# Estimates from a network trained on simulations

compound, symmetry, system, functional, remark, result
BaF2, P42/mnm, "(210) surface, from the bulk band edges", ML-HSE, -, ionization potential (IP) 8.32 eV
Mg3Ir2Pt2Ge4, Immm, -, ML-r²SCAN, -, ΔH_f -0.54 eV/atom
o-HfO2, "Pca21, No. 29", "migration of the O vacancy, ion charge: -2, path: the easiest", ML-r²SCAN on a learned potential's paths, -, activation energy for migration 0.62 eV
MgGaCrO4, Imma, -, ML-r²SCAN+U, -, ΔH_f -2.55 eV/atom
V5Si3/O-terminated diamond(001), -, -, ML-r²SCAN, -, γ_int -2.49 J/m2
"Mg–Al–Sc–Si–O glass (21.9 at.% Mg, 12.7 at.% Al, 6.6 at.% Sc, 2.6 at.% Si and 56.1 at.% O)", -, -, ML-r²SCAN, a learned potential made the glass, estimated E_gap (incl. tail states) 3.88 eV
LiH3Se2O6, "P212121, No. 19", -, ML-r²SCAN, -, incompressibility 25.9 GPa
interface of HgxZn1−xS (x = 0.375) with In0.8125Al0.1875As0.9375P0.0625 grown on InP(001), -, -, ML-HSE06+SOC, this method failed a lab check, CBM of In0.8125Al0.1875As0.9375P0.0625 relative to Hg0.375Zn0.625S 0.11 eV
BiSiTe3, "R-3, No. 148", substitutional F on the Te site (FTe), ML-r²SCAN+rVV10 with HSE06 band edges, further charges may be stable, (0/1-) defect level above the top of the valence band 0.82 eV
HfSi5N8, "Fdd2, No. 43", -, ML-r²SCAN, -, estimated band gap E_g 3.28 eV
Y5Ge3/O-terminated diamond(001), -, -, ML-r²SCAN with HSE06 band edges, this method failed a lab check, n-type SBH 3.79 eV
SnAl12Mg2Sr3S24, "P-1, No. 2", -, ML-r²SCAN, -, shear modulus of elasticity 23.1 GPa
Zn16Ti2Si, "R3m, No. 160", -, ML-r²SCAN, -, ΔH_f -0.10 eV/atom
Hg6As6SeO23, "P21/m, No. 11", 300 K, ML-r²SCAN, -, phonon thermal conductivity of the isotopically pure crystal 0.82 W/m·K
C11H16Cl2N2OPd, "C2, No. 5", -, ML-r²SCAN+rVV10, -, average electron effective mass 7.9 m_e
Nb4Sc4Ra7RbO24, "P-43m, No. 215", -, ML-r²SCAN, -, incompressibility 154 GPa
Pt3Te26, "R-3, No. 148", (0001)-oriented surface, ML-r²SCAN, -, hydrogen adsorption energy calculated with the r²SCAN functional 0.11 eV
SrSnP2, C2/c, -, ML-r²SCANh, -, ΔH_f -0.69 eV/atom
Pmc21 InGaN2(100) [wurtzite (11-20)] on R-3m CuGaO2(01-12), -, -, ML-r²SCAN+rVV10, this method failed a lab check, work of separation 1.77 J/m2
Sr3Er, "P63/mmc, No. 194", -, ML-r²SCAN, -, electrical resistivity at 300 K 52 μΩ cm
PdMg2, "I4/mmm, No. 139", -, ML-r²SCAN, -, shear modulus of elasticity 34.2 GPa
Ir8SnGe13Se11, "P1, No. 1", -, ML-r²SCAN, -, ΔH_f -0.40 eV/atom
Hf5Ge4O, "P-4m2, No. 115", -, ML-r²SCAN, -, incompressibility 145 GPa
LiLu2AgMg8S12, Pm, Sr on Ag's site, ML-HSE, further charges may be stable, (1+/0) defect level above the top of the valence band 3.18 eV
V2Mg2SrO8, "I41/acd, No. 142", -, ML-r²SCAN, -, ε_∞ 3.61
Cu5Ag7Ca, "Imm2, No. 44", -, ML-r²SCAN, -, Drude plasma energy ħΩ_p 5.75 eV
non-crystalline CoTiB (atomic ratio Co:Ti:B = 75:10:15), -, -, ML-r²SCAN, a learned potential made the glass; the modulus is about 15% above a fully relaxed glass's, Young's modulus E 168 GPa
BiTiO4, "C2/m, No. 12", -, ML-r²SCAN+U, -, shear modulus of elasticity 63 GPa
GaInPb2Te5, "Pna21, No. 33", "substitutional Mg on the In site (MgIn), under the most favorable growth conditions for the defect", ML-r²SCAN+rVV10 with HSE06 band edges, further charges may be stable, formation energy (E_F = E_g/2) 0.09 eV
TiLaN2, "Pmmn, No. 59", (001)-oriented surface, ML-r²SCAN, -, work function φ 2.27 eV
SnAl2ZnN4, "Pc, No. 7", (010)-oriented surface, ML-r²SCAN, -, ionization potential (IP) 5.46 eV
MoSrO4, "P21/c, No. 14", "migration of the Sr vacancy, ion charge: 2, path: the easiest", ML-r²SCAN on a learned potential's paths, -, activation energy for migration 1.59 eV